Machine-learning estimates, not calculations

Within ML-estimated r²SCAN+rVV10, Ta (100) (Im-3m) covered by MoO2 (100) (P42/mnm) is found to have an ideal work of separation (W_sep) of 3.4 J/m^2.
In4Sn3O12 (001) (P-1) covered by ZrSi2 (021) (Cmcm) was studied in ML-estimated r²SCAN+rVV10 (remark: this method failed a lab check: work of separation), where its ideal work of separation (W_sep) equals 2.1 J/m^2.
Im-3m W(110) on Fd-3m PrPt2(110) was studied in ML-estimated r²SCAN+rVV10, where its ideal work of separation (W_sep) equals 4.1 J/m^2.
Within ML-estimated r²SCAN+rVV10, Zn3P2 (001) (P42/nmc) covered by ThTe (110) (Pm-3m) (remark: this method failed a lab check: work of separation) is found to have an ideal work of separation (W_sep) of 1 J/m^2.
Within ML-estimated r²SCAN+rVV10, Pbam Ca2SnO4(010) on Fddd Ag2SO4(001) is found to have an ideal work of separation (W_sep) of 1.1 J/m^2.
Within ML-estimated r²SCAN+rVV10, In (101) (I4/mmm) covered by LuMg (110) (Pm-3m) is found to have an ideal work of separation (W_sep) of 2.1 J/m^2.
Y3Ge4 (001) (Cmcm) covered by Pb (111) (Fm-3m) was studied in ML-estimated r²SCAN+rVV10, where its ideal work of separation (W_sep) equals 1.3 J/m^2.
ZrRh3 (110) (Pm-3m) covered by ZrNi3 (10-10) (P63/mmc) was studied in ML-estimated r²SCAN+rVV10, where its ideal work of separation (W_sep) equals 4.3 J/m^2.
Within ML-estimated r²SCAN+rVV10, BiF3 (101) (Pnma) covered by PtSi (101) (Pnma) (remark: this method failed a lab check: work of separation) is found to have an ideal work of separation (W_sep) of 0.6 J/m^2.
Rh(111) on Sn-ended Ti2SnC(0001) (211 MAX structure) was studied in ML-estimated r²SCAN+rVV10 (remark: this method has passed no lab check, and failed one on pairs that react), where its separation work equals 3.7 J/m^2.
Dy (0001) (P63/mmc) covered by LaMg2 (111) (Fd-3m) was studied in ML-estimated r²SCAN+rVV10, where its ideal work of separation (W_sep) equals 2 J/m^2.
Ge (110) (Fd-3m) covered by LaInO3 (110) (Pnma) was studied in ML-estimated r²SCAN+rVV10, where its ideal work of separation (W_sep) equals 1.5 J/m^2.
Within ML-estimated r²SCAN+rVV10, Sb (0001) (R-3m) covered by Nb3Sn (111) (Pm-3n) is found to have an ideal work of separation (W_sep) of 2.2 J/m^2.
Within ML-estimated r²SCAN+rVV10, LiRhO2 (10-14) (R-3m) covered by ZnTe (100) (F-43m) is found to have an ideal work of separation (W_sep) of 1.1 J/m^2.
the interface between Cu (001) and LiF (110) was studied in ML-estimated r²SCAN+rVV10 (remark: this method failed a lab check: a work of adhesion's change between two substrates), where its separation work equals 0.6 J/m^2.
Within ML-estimated r²SCAN+rVV10, Sn (100) (I41/amd) covered by NbPd3 (101) (I4/mmm) is found to have an ideal work of separation (W_sep) of 2.9 J/m^2.
Within ML-estimated r²SCAN+rVV10, MoC (10-10) (P-6m2) covered by BaMoO3 (100) (Pm-3m) is found to have an ideal work of separation (W_sep) of 3.2 J/m^2.
ZrRh3 (110) (Pm-3m) covered by Pd (100) (Fm-3m) was studied in ML-estimated r²SCAN+rVV10, where its ideal work of separation (W_sep) equals 4.4 J/m^2.
ThRh3 (100) (Pm-3m) covered by Ir3Ge7 (100) (Im-3m) was studied in ML-estimated r²SCAN+rVV10, where its ideal work of separation (W_sep) equals 4.5 J/m^2.
Within ML-estimated r²SCAN+rVV10, ZnCN2 (110) (I-42d) covered by YGa2 (10-11) (P6/mmm) (remark: this method failed a lab check: work of separation) is found to have an ideal work of separation (W_sep) of 0.8 J/m^2.
Cd (0001) (P63/mmc) covered by Co2B (101) (I4/mcm) was studied in ML-estimated r²SCAN+rVV10, where its ideal work of separation (W_sep) equals 2.1 J/m^2.
Within ML-estimated r²SCAN+rVV10, I4/mcm Hf2Ge(112) on Pmmn Cu3Al(100) is found to have an ideal work of separation (W_sep) of 3.1 J/m^2.
P6/mmm HfB2(10-11) on P6/mmm YB2(10-11) was studied in ML-estimated r²SCAN+rVV10, where its ideal work of separation (W_sep) equals 2.8 J/m^2.
Within ML-estimated r²SCAN+rVV10, SrPd2 (111) (Fd-3m) covered by MoO2 (101) (P42/mnm) is found to have an ideal work of separation (W_sep) of 2.5 J/m^2.
Within ML-estimated r²SCAN+rVV10, Ag(111) on WB(110) (α-MoB structure) (remark: this method has passed no lab check, and failed one on pairs that react) is found to have a separation work of 2.2 J/m^2.
Ta4AlC3 (0001) (P63/mmc) covered by Nb3Te (110) (Pm-3n) was studied in ML-estimated r²SCAN+rVV10, where its ideal work of separation (W_sep) equals 4.4 J/m^2.
Within ML-estimated r²SCAN+rVV10, P42/mnm RuO2(110) on P21/m ZrSe3(001) (remark: this method failed a lab check: work of separation) is found to have an ideal work of separation (W_sep) of 0.4 J/m^2.
the interface between Tl (0001) and C49-structured TiSi2 (111) was studied in ML-estimated r²SCAN+rVV10 (remark: this method has passed no lab check, and failed one on pairs that react), where its separation work equals 1.2 J/m^2.
P63/mmc Ru(0001) on I-42d CuInSe2(101) was studied in ML-estimated r²SCAN+rVV10 (remark: this method failed a lab check: work of separation), where its ideal work of separation (W_sep) equals 2.1 J/m^2.
Within ML-estimated r²SCAN+rVV10, ZrO2 (210) (Pca21) covered by LaNbO4 (010) (C2/c) is found to have an ideal work of separation (W_sep) of 1.9 J/m^2.
OsAl2 (110) (I4/mmm) covered by Ca4As2O (101) (I4/mmm) was studied in ML-estimated r²SCAN+rVV10, where its ideal work of separation (W_sep) equals 1.6 J/m^2.
Within ML-estimated r²SCAN+rVV10, Al (100) (Fm-3m) covered by NdTe (100) (Fm-3m) is found to have an ideal work of separation (W_sep) of 1.2 J/m^2.